Machine-learning estimates for materials that may not exist.

Compound & Method & Remark & Result \\
\hline
La$_{0.5}$Bi$_{0.5}$AlO$_{3}$/PbGeO$_{3}$ heterojunction grown on SrTiO$_{3}$(001) & an ML model of a dielectric-dependent hybrid with spin–orbit coupling & this method failed a lab check & CBM of PbGeO$_{3}$ relative to La$_{0.5}$Bi$_{0.5}$AlO$_{3}$ -2.72 eV \\
PbHf0.75Ti0.25O3/SrSnO3 on BaHf0.25Ti0.75O3(001) & an ML model of a dielectric-dependent hybrid with spin–orbit coupling & this method failed a lab check & CBM of SrSnO$_{3}$ relative to PbHf$_{0.75}$Ti$_{0.25}$O$_{3}$ -0.42 eV \\
β-Al$_{0.5}$In$_{0.25}$Ga$_{1.25}$O$_{3}$/β-Al$_{0.75}$In$_{0.25}$GaO$_{3}$ heterojunction grown on β-Al$_{0.25}$Ga$_{1.75}$O$_{3}$($\bar{2}$01) & an ML model of a dielectric-dependent hybrid with spin–orbit coupling & this method failed a lab check & CBM of β-Al$_{0.75}$In$_{0.25}$GaO$_{3}$ relative to β-Al$_{0.5}$In$_{0.25}$Ga$_{1.25}$O$_{3}$ 0.26 eV \\
LaGaO$_{3}$/Ba$_{0.5}$Ca$_{0.5}$TiO$_{3}$ heterojunction grown on Ca$_{0.5}$Pb$_{0.5}$Zr$_{0.5}$Ge$_{0.5}$O$_{3}$(001) & an ML model of a dielectric-dependent hybrid with spin–orbit coupling & this method failed a lab check & CBM of Ba$_{0.5}$Ca$_{0.5}$TiO$_{3}$ relative to LaGaO$_{3}$ -2.07 eV \\
La$_{0.5}$Bi$_{0.5}$Ga$_{0.25}$Sc$_{0.75}$O$_{3}$/PbHf$_{0.5}$Ti$_{0.5}$O$_{3}$ heterojunction grown on LaAlO$_{3}$(001) & an ML model of a dielectric-dependent hybrid with spin–orbit coupling & this method failed a lab check & CBM of PbHf$_{0.5}$Ti$_{0.5}$O$_{3}$ relative to La$_{0.5}$Bi$_{0.5}$Ga$_{0.25}$Sc$_{0.75}$O$_{3}$ -0.56 eV \\
SrHfO$_{3}$/La$_{0.5}$Bi$_{0.5}$InO$_{3}$ heterojunction grown on LaInO$_{3}$(001) & an ML model of a dielectric-dependent hybrid with spin–orbit coupling & this method failed a lab check & CBM of La$_{0.5}$Bi$_{0.5}$InO$_{3}$ relative to SrHfO$_{3}$ -1.32 eV \\
Ba$_{0.5}$Pb$_{0.5}$Sn$_{0.5}$Ti$_{0.5}$O$_{3}$/KNbO$_{3}$ heterojunction grown on Ca$_{0.5}$Pb$_{0.5}$HfO$_{3}$(001) & an ML model of a dielectric-dependent hybrid with spin–orbit coupling & this method failed a lab check & CBM of KNbO$_{3}$ relative to Ba$_{0.5}$Pb$_{0.5}$Sn$_{0.5}$Ti$_{0.5}$O$_{3}$ -1.40 eV \\
K$_{0.5}$Na$_{0.5}$Ta$_{0.5}$Nb$_{0.5}$O$_{3}$/SrTiO$_{3}$ heterojunction grown on NdScO$_{3}$(001) & an ML model of a dielectric-dependent hybrid with spin–orbit coupling & this method failed a lab check & CBM of SrTiO$_{3}$ relative to K$_{0.5}$Na$_{0.5}$Ta$_{0.5}$Nb$_{0.5}$O$_{3}$ 0.25 eV \\
LaAl$_{0.75}$Sc$_{0.25}$O$_{3}$/PbTiO$_{3}$ heterojunction grown on PbHfO$_{3}$(001) & an ML model of a dielectric-dependent hybrid with spin–orbit coupling & this method failed a lab check & CBM of PbTiO$_{3}$ relative to LaAl$_{0.75}$Sc$_{0.25}$O$_{3}$ -2.42 eV \\
Ca$_{0.5}$Pb$_{0.5}$Zr$_{0.25}$Hf$_{0.75}$O$_{3}$/SrZrO$_{3}$ heterojunction grown on LaInO$_{3}$(001) & an ML model of a dielectric-dependent hybrid with spin–orbit coupling & this method failed a lab check & CBM of SrZrO$_{3}$ relative to Ca$_{0.5}$Pb$_{0.5}$Zr$_{0.25}$Hf$_{0.75}$O$_{3}$ 0.03 eV \\
β-Al$_{0.5}$In$_{0.5}$GaO$_{3}$/β-Al$_{1.25}$Ga$_{0.75}$O$_{3}$ heterojunction grown on β-Ga$_{2}$O$_{3}$($\bar{2}$01) & an ML model of a dielectric-dependent hybrid with spin–orbit coupling & this method failed a lab check & CBM of β-Al$_{1.25}$Ga$_{0.75}$O$_{3}$ relative to β-Al$_{0.5}$In$_{0.5}$GaO$_{3}$ 0.93 eV \\
β-Al1.25In0.25Ga0.5O3/β-Al1.5Ga0.5O3 on β-Al1.25Ga0.75O3(−201) & an ML model of a dielectric-dependent hybrid with spin–orbit coupling & this method failed a lab check & CBM of β-Al$_{1.5}$Ga$_{0.5}$O$_{3}$ relative to β-Al$_{1.25}$In$_{0.25}$Ga$_{0.5}$O$_{3}$ 0.56 eV \\
NaNbO$_{3}$/Ba$_{0.5}$Sr$_{0.5}$TiO$_{3}$ heterojunction grown on SrTiO$_{3}$(001) & an ML model of a dielectric-dependent hybrid with spin–orbit coupling & this method failed a lab check & CBM of Ba$_{0.5}$Sr$_{0.5}$TiO$_{3}$ relative to NaNbO$_{3}$ 0.26 eV \\
β-In0.25Ga1.75O3/β-Al1.25Ga0.75O3 on β-Al0.5In0.5GaO3(010) & an ML model of a dielectric-dependent hybrid with spin–orbit coupling & this method failed a lab check & CBM of β-Al$_{1.25}$Ga$_{0.75}$O$_{3}$ relative to β-In$_{0.25}$Ga$_{1.75}$O$_{3}$ 1.36 eV \\
β-Al$_{0.5}$In$_{0.25}$Ga$_{1.25}$O$_{3}$/β-AlIn$_{0.25}$Ga$_{0.75}$O$_{3}$ heterojunction grown on β-In$_{0.25}$Ga$_{1.75}$O$_{3}$($\bar{2}$01) & an ML model of a dielectric-dependent hybrid with spin–orbit coupling & this method failed a lab check & CBM of β-AlIn$_{0.25}$Ga$_{0.75}$O$_{3}$ relative to β-Al$_{0.5}$In$_{0.25}$Ga$_{1.25}$O$_{3}$ 0.34 eV \\
BaSnO$_{3}$/SrSn$_{0.5}$Ge$_{0.5}$O$_{3}$ heterojunction grown on KTaO$_{3}$(001) & an ML model of a dielectric-dependent hybrid with spin–orbit coupling & this method failed a lab check & CBM of SrSn$_{0.5}$Ge$_{0.5}$O$_{3}$ relative to BaSnO$_{3}$ 0.02 eV \\
SrSnO$_{3}$/SrZr$_{0.75}$Hf$_{0.25}$O$_{3}$ heterojunction grown on BaZr$_{0.25}$Ti$_{0.75}$O$_{3}$(001) & an ML model of a dielectric-dependent hybrid with spin–orbit coupling & this method failed a lab check & CBM of SrZr$_{0.75}$Hf$_{0.25}$O$_{3}$ relative to SrSnO$_{3}$ 1.91 eV \\
PbTiO3/AgTaO3 on BaTiO3(001) & an ML model of a dielectric-dependent hybrid with spin–orbit coupling & this method failed a lab check & CBM of AgTaO$_{3}$ relative to PbTiO$_{3}$ 0.35 eV \\
Y$_{0.5}$Bi$_{0.5}$Al$_{0.75}$Sc$_{0.25}$O$_{3}$/NaTaO$_{3}$ heterojunction grown on GdScO$_{3}$(001) & an ML model of a dielectric-dependent hybrid with spin–orbit coupling & this method failed a lab check & CBM of NaTaO$_{3}$ relative to Y$_{0.5}$Bi$_{0.5}$Al$_{0.75}$Sc$_{0.25}$O$_{3}$ -0.75 eV \\
β-Al1.25In0.5Ga0.25O3/β-In0.5Ga1.5O3 on β-Al0.25In0.25Ga1.5O3(010) & an ML model of a dielectric-dependent hybrid with spin–orbit coupling & this method failed a lab check & CBM of β-In$_{0.5}$Ga$_{1.5}$O$_{3}$ relative to β-Al$_{1.25}$In$_{0.5}$Ga$_{0.25}$O$_{3}$ -0.87 eV \\
K$_{0.5}$Ag$_{0.5}$TaO$_{3}$/Sr$_{0.5}$Pb$_{0.5}$TiO$_{3}$ heterojunction grown on SrGeO$_{3}$(001) & an ML model of a dielectric-dependent hybrid with spin–orbit coupling & this method failed a lab check & CBM of Sr$_{0.5}$Pb$_{0.5}$TiO$_{3}$ relative to K$_{0.5}$Ag$_{0.5}$TaO$_{3}$ -0.07 eV \\
PbSnO$_{3}$/LaScO$_{3}$ heterojunction grown on SrTiO$_{3}$(001) & an ML model of a dielectric-dependent hybrid with spin–orbit coupling & this method failed a lab check & CBM of LaScO$_{3}$ relative to PbSnO$_{3}$ 2.56 eV \\
Ba$_{0.5}$Sr$_{0.5}$ZrO$_{3}$/BaHf$_{0.75}$Sn$_{0.25}$O$_{3}$ heterojunction grown on BaSnO$_{3}$(001) & an ML model of a dielectric-dependent hybrid with spin–orbit coupling & this method failed a lab check & CBM of BaHf$_{0.75}$Sn$_{0.25}$O$_{3}$ relative to Ba$_{0.5}$Sr$_{0.5}$ZrO$_{3}$ 0.68 eV \\
β-Al$_{2}$O$_{3}$/β-Al$_{0.5}$In$_{0.25}$Ga$_{1.25}$O$_{3}$ heterojunction grown on β-AlIn$_{0.25}$Ga$_{0.75}$O$_{3}$($\bar{2}$01) & an ML model of a dielectric-dependent hybrid with spin–orbit coupling & this method failed a lab check & CBM of β-Al$_{0.5}$In$_{0.25}$Ga$_{1.25}$O$_{3}$ relative to β-Al$_{2}$O$_{3}$ -1.42 eV \\